Estimates for ideal, clean interfaces

| Crystal | Functional | Remark | Result |
|---|---|---|---|
| α-V₂C(110)/cubic LuPd(100) junction | ML-estimated r²SCAN+rVV10 | - | work of separation per unit area 3.7 J/m2 |
| cubic SrMg(100)/rhombohedral MoS₂(0001) junction | ML-estimated r²SCAN+rVV10 | this method failed a lab check: work of separation | work of separation per unit area 1.2 J/m2 |
| Im-3m Fe(110) on P4/nmm LaCuOS(101) | ML-estimated r²SCAN+rVV10 | this method failed a lab check: work of separation | work of separation per unit area 2 J/m2 |
| Fm-3m Ir(111) on P4/mmm MnPt(110) | ML-estimated r²SCAN+rVV10 | - | work of separation per unit area 4.6 J/m2 |
| cubic ZrRh₃(100)/fcc Al(111) junction | ML-estimated r²SCAN+rVV10 | - | work of separation per unit area 5.4 J/m2 |
| tetragonal TiAl(001)/hexagonal TaB₂(101̄1) junction | ML-estimated r²SCAN+rVV10 | - | work of separation per unit area 4.8 J/m2 |
| tetragonal CrO₂(110)/AlB2-type ThNi₂(0001) junction | ML-estimated r²SCAN+rVV10 | - | work of separation per unit area 3.8 J/m2 |
| cubic ZnS(110)/cubic Lu₂O₃(110) junction | ML-estimated r²SCAN+rVV10 | - | work of separation per unit area 1.4 J/m2 |
| A15 Cr₃Si(110)/cubic GaP(110) junction | ML-estimated r²SCAN+rVV10 | this method failed a lab check: work of separation | work of separation per unit area 3.6 J/m2 |
| antifluorite K₂S(111)/orthorhombic BaCO₃(001) junction | ML-estimated r²SCAN+rVV10 | - | work of separation per unit area 0.6 J/m2 |
| P-31c Ti3O(0001) on Pm-3m Sc3InN(110) | ML-estimated r²SCAN+rVV10 | - | work of separation per unit area 2.5 J/m2 |
| Sr(001) deposited on calcite-structured CaCO₃(101̄4) | ML-estimated r²SCAN+rVV10 | this method failed a lab check: a work of adhesion's change between two substrates | interface separation energy 0.5 J/m2 |
| bcc Na(100)/wurtzite CuI(101̄0) junction | ML-estimated r²SCAN+rVV10 | this method failed a lab check: work of separation | work of separation per unit area 0.6 J/m2 |
| orthorhombic Pd₇Se₄(010)/orthorhombic Ag₂BaSnS₄(100) junction | ML-estimated r²SCAN+rVV10 | this method failed a lab check: work of separation | work of separation per unit area 1 J/m2 |
| zinc-blende AlSb(100)/rock-salt MgO(100) junction | ML-estimated r²SCAN+rVV10 | - | work of separation per unit area 0.7 J/m2 |
| tetragonal CuAlS₂(101)/trigonal Se(101̄0) junction | ML-estimated r²SCAN+rVV10 | - | work of separation per unit area 0.4 J/m2 |
| orthorhombic SrRuO₃(010)/orthorhombic perovskite NaMgF₃(010) junction | ML-estimated r²SCAN+rVV10 | this method failed a lab check: work of separation | work of separation per unit area 1.9 J/m2 |
| Ce(001) deposited on rock salt-structured TiN(001) | ML-estimated r²SCAN+rVV10 | this method has passed no lab check, and failed one on pairs that react | interface separation energy 2.2 J/m2 |
| hexagonal Ta₃AlC₂(0001)/cubic TiIr₃(111) junction | ML-estimated r²SCAN+rVV10 | - | work of separation per unit area 5.9 J/m2 |
| cubic ZrB₁₂(110)/pyrochlore Ca₂Nb₂O₇(110) junction | ML-estimated r²SCAN+rVV10 | this method failed a lab check: work of separation | work of separation per unit area 1.5 J/m2 |
| B2 HoRh(111)/β-Ta₂N(101̄0) junction | ML-estimated r²SCAN+rVV10 | - | work of separation per unit area 3.8 J/m2 |
| tetragonal YSi₂(001)/fcc Ni(100) junction | ML-estimated r²SCAN+rVV10 | - | work of separation per unit area 4.1 J/m2 |
| Hf(0001) on Si-ended Mo3Si(110) (A15 structure) | ML-estimated r²SCAN+rVV10 | this method has passed no lab check, and failed one on pairs that react | interface separation energy 4.1 J/m2 |
| La(001) deposited on calcium hexaboride-structured YB₆(111) | ML-estimated r²SCAN+rVV10 | this method has passed no lab check, and failed one on pairs that react | interface separation energy 2.1 J/m2 |
| MAX-phase V₂GaC(0001)/rhombohedral Bi(011̄2) junction | ML-estimated r²SCAN+rVV10 | - | work of separation per unit area 3 J/m2 |
| hexagonal TiSe(101̄0)/cubic Si(111) junction | ML-estimated r²SCAN+rVV10 | this method failed a lab check: work of separation | work of separation per unit area 1.5 J/m2 |
| hexagonal ScB₂(112̄0)/monoclinic Hf₂Te(100) junction | ML-estimated r²SCAN+rVV10 | - | work of separation per unit area 2.5 J/m2 |
| hexagonal Tc(0001)/marcasite-type CuSe₂(001) junction | ML-estimated r²SCAN+rVV10 | - | work of separation per unit area 3.3 J/m2 |
| orthorhombic YSi(111)/fluorite CaF₂(110) junction | ML-estimated r²SCAN+rVV10 | this method failed a lab check: work of separation | work of separation per unit area 0.8 J/m2 |
| kagome CoSn(101̄0)/cubic ScPt(110) junction | ML-estimated r²SCAN+rVV10 | - | work of separation per unit area 2.6 J/m2 |
| P6/mmm BaAg5(0001) on Fddd Ag2SeO4(001) | ML-estimated r²SCAN+rVV10 | this method failed a lab check: work of separation | work of separation per unit area 1.5 J/m2 |
| I4/mmm In(101) on P63/mmc Tc(0001) | ML-estimated r²SCAN+rVV10 | - | work of separation per unit area 2.8 J/m2 |